Q: What does ML-r²SCAN give for the (001) surface of Na2ZnB6O11 [C2/c]?
A: The ionization energy is 6.37 eV.

Q: What does ML-HSE06 + spin-orbit coupling give for In0.375Ga0.625Sb/In0.125Al0.875Sb on In0.125Al0.875Sb(001) (remark: this method failed a lab check)?
A: The electron barrier from the first layer into the second is 0.76 eV.